Surrogate-model predictions

surrogate r2SCAN+rVV10 gives the MoSi₂ (110) (molybdenum disilicide type)/Ir (001) interface (remark: this method has passed no lab check, and failed one on pairs that react) a work of separation of 5.3 J/m². surrogate r2SCAN+rVV10 predicts that a BP (110)/LaTaO₄ (001) junction has a work of separation of 0.8 J/m². surrogate r2SCAN+rVV10 gives Pm-3m CuAu3(100) on Fm-3m Au(100) a work of separation of 3.1 J/m². surrogate r2SCAN+rVV10 gives P42/mnm RuO2(101) on Fm-3m YPo(100) a work of separation of 2.8 J/m². surrogate r2SCAN+rVV10 predicts that a FeSn (10-10)/ZrNi₃ (0001) junction has a work of separation of 3.2 J/m². surrogate r2SCAN+rVV10 predicts that a MoSi₂ (001)/PrBr₃ (11-20) junction (remark: this method failed a lab check: work of separation) has a work of separation of 0.4 J/m². surrogate r2SCAN+rVV10 gives P6/mmm YGa2(0001) on R3m InSe(0001) (remark: this method failed a lab check: work of separation) a work of separation of 2.5 J/m². surrogate r2SCAN+rVV10 gives a VTc (111)/ZnTe (111)A junction (remark: this method failed a lab check: work of separation) a work of separation of 2.5 J/m². surrogate r2SCAN+rVV10 predicts that R-3m SrCN2(01-12) on P4mm BaTiO3(110) has a work of separation of 1.3 J/m². surrogate r2SCAN+rVV10 predicts that R-3m Y2C(0001) on Pm-3m LuMg(110) has a work of separation of 1.9 J/m². surrogate r2SCAN+rVV10 predicts that a Ga (100)/TiS₂ (0001) junction (remark: this method failed a lab check: work of separation) has a work of separation of 0.7 J/m². surrogate r2SCAN+rVV10 gives a CaPdF₆ (01-12)/trigonal Si₃N₄ (10-10) junction a work of separation of 2.1 J/m². surrogate r2SCAN+rVV10 gives a Cr (100)/SrTiN₂ (001) junction (remark: this method failed a lab check: work of separation) a work of separation of 1.1 J/m². surrogate r2SCAN+rVV10 gives a Be (0001)/TiAl₃ (001) junction a work of separation of 3.5 J/m². surrogate r2SCAN+rVV10 gives R-3c LaCuO3(01-12) on P63/mmc Nb2AlC(0001) a work of separation of 7 J/m². surrogate r2SCAN+rVV10 predicts that a Pt₂Si₃ (0001)/BAs (110) junction (remark: this method failed a lab check: work of separation) has a work of separation of 1.9 J/m². surrogate r2SCAN+rVV10 predicts that a TaNi₃ (010)/RbHoSe₂ (10-14) junction (remark: this method failed a lab check: work of separation) has a work of separation of 1.8 J/m². surrogate r2SCAN+rVV10 gives I4/mmm In(101) on P63/mmc Na3P(0001) (remark: this method failed a lab check: work of separation) a work of separation of 0.9 J/m². surrogate r2SCAN+rVV10 gives a rhombohedral CuAlO₂ (01-12)/BiInO₃ (100) junction a work of separation of 1.6 J/m². surrogate r2SCAN+rVV10 gives a V₈N (110)/TiB₂ (10-12) junction a work of separation of 6.4 J/m². surrogate r2SCAN+rVV10 gives Cmcm BaPd(111) on I4/m Ti5Te4(100) a work of separation of 0.9 J/m². surrogate r2SCAN+rVV10 predicts that Al(111) on ScPO4(100) (zircon structure) (remark: this method failed a lab check: a work of adhesion's change between two substrates) has a work of separation of 0.5 J/m². surrogate r2SCAN+rVV10 gives a Ta₃B₂ (110)/SrZnO₂ (001) junction (remark: this method failed a lab check: work of separation) a work of separation of 2.8 J/m². surrogate r2SCAN+rVV10 gives a BaMg₂P₂ (0001)/Cs₂TeBr₆ (111) junction a work of separation of 0.4 J/m². surrogate r2SCAN+rVV10 predicts that a FeNi (101)/Cu₃Al (021) junction has a work of separation of 3.7 J/m². surrogate r2SCAN+rVV10 gives Pmmn Cu3Al(100) on Pmmn Ag3Sn(100) a work of separation of 2.2 J/m². surrogate r2SCAN+rVV10 gives a bcc W (100)/CaBr₂ (010) junction (remark: this method failed a lab check: work of separation) a work of separation of 0.8 J/m². surrogate r2SCAN+rVV10 gives a Ba₂ZrO₄ (001)/AgCd₂GaS₄ (100) junction a work of separation of 0.8 J/m². surrogate r2SCAN+rVV10 predicts that a Ni₃S₂ (21-31)/RbLuS₂ (10-14) junction (remark: this method failed a lab check: work of separation) has a work of separation of 0.9 J/m². surrogate r2SCAN+rVV10 gives a ThN (100)/SrTa₂O₆ (100) junction (remark: this method failed a lab check: work of separation) a work of separation of 1.5 J/m². surrogate r2SCAN+rVV10 gives a TaS₂ (0001)/Nb₃Si₂ (110) junction a work of separation of 2 J/m². surrogate r2SCAN+rVV10 predicts that I41/amd YSi2(103) on Fd-3m Ge(110) (remark: this method failed a lab check: work of separation) has a work of separation of 1.5 J/m².